README: all listed values are machine-learned estimates of what the stated method would give and should not be cited as calculations or measurements. Some random noise has been added.

What does ML-predicted HSE06 give for the defect binding energy (pair and separate parts all uncharged, positive means bound) of substitutional Br on the Ge site and the Si monovacancy in adjacent positions in the SiGe, ordered as zinc blende (the real alloy is random) lattice? 3.01 eV.
The ML-predicted HSE06 value of the neutral-interstitial binding energy for a single B interstitial held at a dopant-vacancy complex of composition Al4V in Si is 3.7 eV.
Modelling a single Au interstitial added to a vacancy with two B on neighbouring lattice sites in germanium with ML-predicted HSE06, one finds that the interstitial trapping energy (energy before capture minus energy after, neutral charge states throughout) is 4.9 eV.
Using ML-predicted HSE06, we find that the attachment energy (one extra neutral interstitial joining a neutral cluster, positive if bound) for silicon containing F at an interstitial site attached to the dopant-decorated vacancy Be4V is 3.4 eV.
Our ML-predicted HSE06 estimate of the association energy (energy released on pairing, with all species neutral) for the 1NN complex of substitutional Cr on the Si site with vanadium at a site normally held by Si in SiGe is 1.14 eV.
For a system consisting of the first-neighbour pair formed by the Ni interstitial and substitutional Nb on the Ge site in SiGe, ordered as zinc blende (the real alloy is random) (remark: all defects neutral), the ML-predicted HSE06 binding energy is about 2.4 eV.
Applied to an interstitial Zr atom held at a monovacancy with two Te substituted in its first shell in silicon, ML-predicted HSE06 gives the interstitial detachment energy (cost of moving the added interstitial far from the cluster, all species neutral) as about 2.06 eV.
What does ML-predicted HSE06 give for the binding energy (cost of moving the two defects far apart, all species neutral) of a pair of adjacent defects in Si comprising a substitutional Sb atom and one Au atom in an interstitial position? about 0.4 eV.
For a system consisting of substitutional Pt on the Ge site immediately neighbouring one Ag atom in place of a host Si atom in SiGe (remark: all defects neutral), the ML-predicted HSE06 defect-defect binding energy is 0.18 eV.
The ML-predicted HSE06 number for the neutral-pair binding energy of an extra Zn atom between lattice sites and a substitutional N atom on neighbouring sites in Ge is 2.69 eV.
When the Bi3V cluster in Si after capturing interstitial Nb is treated with ML-predicted HSE06, the incremental binding energy (separate cluster and interstitial minus the combined complex, all neutral) is 1.2 eV.
If you need the incremental interstitial binding energy for an extra W atom between lattice sites held at a vacancy decorated with two Se on adjacent substitutional sites in Ge (Fd-3m) (remark: all defects neutral), ML-predicted HSE06 gives about 2.36 eV.
In this work, the total complex binding energy (summed formation energies of the neutral constituents minus that of the neutral cluster) for a vacancy with two Mg and two Bi on neighbouring lattice sites in germanium at the ML-predicted HSE06 level is 6.1 eV.
Using ML-predicted HSE06, we find that the defect-defect binding energy for the nearest-neighbour pair of a vacancy on the Ge sublattice and the Na_Ge substitutional defect in SiGe (remark: all defects neutral) is 2.4 eV.
The value we adopt for the ML-predicted HSE06 defect-pair binding energy of Co on the Ge sublattice with Y occupying one Si site as its nearest neighbour in SiGe, ordered as zinc blende (the real alloy is random) (remark: all defects neutral) is 1.9 eV.
